Al0.38Si0.32Sc0.21Y0.09Ox glass by ML-DFT (r2SCAN) (remark: a learned potential made the glass) => formation energy -3.24 eV per atom
amorphous As38Si6Se56 by ML-r2SCAN+D3 (remark: a learned potential made the glass) => formation energy -0.09 eV per atom
amorphous As29Sb6Te50S15 by ML-r2SCAN+D3 (remark: a learned potential made the glass) => formation energy 0.06 eV per atom
amorphous Ga30Ge15Si16Te33Se6 by ML-r2SCAN+D3 (remark: a learned potential made the glass) => formation energy -0.16 eV per atom
S0.36Se0.33Ge0.25Sb0.06 glass by ML-r2SCAN+D3 (remark: a learned potential made the glass) => formation energy -0.20 eV per atom
La0.43Si0.42Al0.15Ox glass by ML-DFT (r2SCAN) (remark: a learned potential made the glass) => formation energy -3.35 eV per atom
La0.59Si0.22Ta0.19Ox glass by ML-DFT (r2SCAN) (remark: a learned potential made the glass) => formation energy -3.43 eV per atom
amorphous Sb31Ga17S45Te7 by ML-r2SCAN+D3 (remark: a learned potential made the glass) => formation energy -0.34 eV per atom
silicon yttrium oxynitride glass (Si0.8Y0.2O1.114N0.524) by ML-DFT (r2SCAN) (remark: a learned potential made the glass) => formation energy -2.41 eV per atom
amorphous Ga79Sc16La5 oxide by ML-DFT (r2SCAN) (remark: a learned potential made the glass) => formation energy -2.52 eV per atom
Se0.48Ge0.27As0.25 glass by ML-r2SCAN+D3 (remark: a learned potential made the glass) => formation energy -0.08 eV per atom
Te0.65Ge0.23Si0.12 glass by ML-r2SCAN+D3 (remark: a learned potential made the glass) => formation energy 0.05 eV per atom
amorphous La66As20Ti14 oxide by ML-DFT (r2SCAN) (remark: a learned potential made the glass) => formation energy -3.23 eV per atom
amorphous Si36Ta34Mg30 oxide by ML-DFT (r2SCAN) (remark: a learned potential made the glass) => formation energy -2.95 eV per atom
silicon aluminum yttrium oxynitride glass (Si0.68Al0.26Y0.06O0.92N0.613) by ML-DFT (r2SCAN) (remark: a learned potential made the glass) => formation energy -2.19 eV per atom
Ge0.44Se0.34Si0.14Sb0.08 glass by ML-r2SCAN+D3 (remark: a learned potential made the glass) => formation energy -0.06 eV per atom